# Approximate values from a learned model for materials that may not exist

[ML-r²SCAN with HSE06 band edges] MgRh2S4 in Fd-3m, Mg vacancy, in the growth that favours it most (remark: further charges may be stable): formation energy for EF in the middle of the band gap = 1.34 eV
[ML-r²SCAN with HSE06 band edges] As2Ca2Zn in Ibam, #72, zinc-on-calcium antisite defect (Zn_Ca), in the growth that favours it most (remark: further charges may be stable): formation energy for EF in the middle of the band gap = 1.21 eV
[ML-r²SCAN+rVV10 with HSE06 band edges] Mg2Al2ZnTe6 in Pna21, interstitial Mg, in the growth that favours it most (remark: further charges may be stable): formation energy for EF in the middle of the band gap = 1.77 eV
[an ML model of the study of a defect (r²SCAN+rVV10, against HSE06's band edges)] Be4MgSe5 in I-4m2, #119, sodium interstitial (Na_i) (remark: further charges may be stable): E_form (mid-gap Fermi level, growth conditions favoring the defect) = 1.76 eV
[an ML model of the study of a defect (r²SCAN+rVV10, against HSE06's band edges)] In5S9Sc in P6_3cm, #185, hydrogen interstitial (H_i) (remark: further charges may be stable): E_form (mid-gap Fermi level, growth conditions favoring the defect) = 0.51 eV
[an ML model of the study of a defect (r²SCAN, against HSE06's band edges)] As4BeCdSi2 in I-4, #82, indium dopant on a silicon site (In_Si) (remark: further charges may be stable): E_form (mid-gap Fermi level, growth conditions favoring the defect) = -0.03 eV
[ML-r²SCAN+rVV10 with HSE06 band edges] P in Cmce, #64, substitutional oxygen dopant (O_P), in the growth that favours it most (remark: further charges may be stable): formation energy for EF in the middle of the band gap = 2.06 eV
[ML-r²SCAN with HSE06 band edges] CoNbO6Sr2 in Fm-3m, #225, missing niobium atom (V_Nb), in the growth that favours it most (remark: further charges may be stable): formation energy for EF in the middle of the band gap = 3.92 eV
[an ML model of the study of a defect (r²SCAN, against HSE06's band edges)] In2O3 in Ia-3, #206, iron dopant on an indium site (Fe_In) (remark: further charges may be stable): E_form (mid-gap Fermi level, growth conditions favoring the defect) = 0.33 eV
[ML-r²SCAN+rVV10 with HSE06 band edges] BiFrPb in Imm2, #44, barium dopant on a bismuth site (Ba_Bi), in the growth that favours it most (remark: further charges may be stable): formation energy for EF in the middle of the band gap = 1.62 eV
[an ML model of the study of a defect (r²SCAN+rVV10, against HSE06's band edges)] Ag2GeMgSe4 in I-4, #82, fluorine dopant on a germanium site (F_Ge) (remark: further charges may be stable): E_form (mid-gap Fermi level, growth conditions favoring the defect) = 2.61 eV
[an ML model of the study of a defect (r²SCAN, against HSE06's band edges)] Ag2CdGeS4 in Pna2_1, #33, aluminum dopant on a germanium site (Al_Ge) (remark: further charges may be stable): E_form (mid-gap Fermi level, growth conditions favoring the defect) = 0.30 eV